Within ML-DFT-r2SCAN, the Au₃Cr/a-ZrO₂ interface (remark: a learned potential made the glass) is found to have an ideal work of separation with unrelaxed surfaces of 1.29 J m⁻².
Within ML-DFT-r2SCAN, the indium zirconium tantalum oxide InZrTaO₆ (space group P-31c) is found to have an estimated VBM–CBM gap of 3.69 eV.
amorphous Ba52La48 oxide was studied in ML-r²SCAN+rVV10 (remark: a learned potential made the glass), where its formation energy relative to the pure elements equals -3.23 eV per atom.
H in an interstitial position in copper titanium selenide Cu₂TiSe₃ (space group C2/m) was studied in ML-r²SCAN with HSE06 band edges (remark: further charges may be stable), where its transition level ε(-1/0) measured from the VBM equals 0.74 eV.
a tetragonal NbP (103)/orthorhombic SrSnO₃ (010) Schottky contact, lattice match 2 was studied in ML-r²SCAN+rVV10 with HSE06 band edges (remark: this method failed a lab check), where its electron injection barrier equals 0.47 eV.
Within ML-r²SCAN+rVV10, a neutral vacant In site in barium bismuth indium sulfide Ba₂BiInS₅ (space group Cmc2₁) (at the In-rich extreme) is found to have an energy of formation of 4.21 eV.
Within ML-r²SCAN+rVV10, P63mc AlN(0001)A on P4/mmm MnPt(110) (remark: this method failed a lab check) is found to have a work of separation per unit area of 3.14 J m⁻².
Within ML-HSE06 + spin-orbit coupling, the junction between InP and InAlAs (In content 50%) grown on GaAs(110) (remark: this method failed a lab check) is found to have a conduction band discontinuity ΔE_c (positive if higher in In₀.₅Al₀.₅As) of 0.19 eV.
Within ML-DFT-r2SCAN, Co₄Au₅ intermetallic (space group Pnma) is found to have a formation enthalpy of 0.12 eV per atom.
Within ML-DFT-r2SCAN, Y3Al2GaGe3Mo3 (space group C2/m) is found to have a K_0 of 122 GPa.
Within ML-DFT-r2SCAN, amorphous Sn58Al42 oxide (remark: a learned potential made the glass) is found to have a static relative permittivity of 12.5.
Within ML-DFT-r2SCAN, the (101) surface of Na2CaGe (space group Pmmn) is found to have an E_vac − E_VBM of 2.50 eV.
Sr3LaMn4O12 (space group Im-3m) was studied in ML-r²SCAN+U, where its estimated VBM–CBM gap equals 0.00 eV.
Sb3Ti on amorphous ZrO2 was studied in ML-DFT-r2SCAN (remark: a learned potential made the glass), where its ideal work of separation with unrelaxed surfaces equals 0.87 J m⁻².
The (100) face of lithium gallium aluminum telluride Li₂GaAlTe₄ (space group I-4) was studied in ML-DFT-r2SCAN, where its specific surface energy equals 0.47 J m⁻².
the francium indium sulfide FrInS₂ (space group C2) was studied in ML-DFT-HSE06, where its estimated VBM–CBM gap equals 3.27 eV.
cubic ScSe (100) on an orthorhombic Bi₂GeO₅ (100) substrate was studied in ML-r²SCAN+rVV10 (remark: this method failed a lab check), where its work of separation per unit area equals 2.25 J m⁻².
Within ML-DFT-r2SCAN, the lanthanum indium gallium oxide La₄In₄Ga₂O₁₅ (space group Im-3m) is found to have a static dielectric constant of 22.4.
BaMn₄Sn₁₂ intermetallic (space group Im-3) was studied in ML-DFT-r2SCAN, where its average linear thermal expansivity at T = 300 K equals 18.7 ppm/K.
Within ML-DFT-r2SCAN, the barium gallium titanium oxide BaGa₂TiO₆ (space group C2/c) is found to have an electron band mass of 0.90 m_0.
Within ML-r²SCAN+rVV10 with HSE06 band edges, TiC (100)/single-layer HfSe₂ (remark: this method failed a lab check) is found to have an electron injection barrier of 0.24 eV.
Within ML-r²SCAN+rVV10, S24H20Br2O4 (space group P-1) is found to have an effective hole mass of 7.6 m_0.
Within ML-DFT-HSE06, the calcium indium phosphide CaIn₂P₂ (space group P6₃/mmc) is found to have an ε_∞ of 9.8.
Ti₂Ta₃W intermetallic (space group P-1) was studied in ML-DFT-r2SCAN, where its formation enthalpy equals 0.00 eV per atom.
Within ML-r²SCAN with HSE06 band edges, H in an interstitial position in ScMoO₄F (space group C2/m) (remark: further charges may be stable) is found to have a transition level ε(-1/0) measured from the VBM of 4.94 eV.
Sn-terminated orthorhombic perovskite-structured SrSnO₃ (010) with a Sb (0001) overlayer was studied in ML-r²SCAN+rVV10 (remark: this method failed a lab check), where its interface separation energy equals 0.61 J m⁻².
Within ML-DFT-r2SCAN, Pd₂Pt₃Hg₂Bi₄ intermetallic (space group P6₃/mmc) is found to have an unscreened plasma frequency of 4.15 eV.
Within ML-DFT-HSE06, a neutral vacant O site in HgCrTeO₆ (space group C2/c) (at the O-rich extreme) is found to have an energy of formation of 2.10 eV.
Within ML-r²SCAN+rVV10 with HSE06 band edges, H in an interstitial position in potassium hexaiodotellurate(IV) (K₂TeI₆) (space group P2₁/c) (under the most favorable growth conditions for the defect) (remark: further charges may be stable) is found to have a defect formation energy at mid-gap of 1.50 eV.
amorphous Si67Ge12S21 was studied in ML-r²SCAN+rVV10 (remark: a learned potential made the glass), where its formation energy relative to the pure elements equals -0.04 eV per atom.
Within ML-DFT-r2SCAN, Y₂MgSn₂Pt₂ intermetallic (space group P4/mmm) is found to have a formation enthalpy of -0.98 eV per atom.
a cubic LaPt₂ (110)/pyrochlore La₂Zr₂O₇ (110) Schottky contact was studied in ML-r²SCAN+rVV10 with HSE06 band edges (remark: this method failed a lab check), where its electron injection barrier equals 1.46 eV.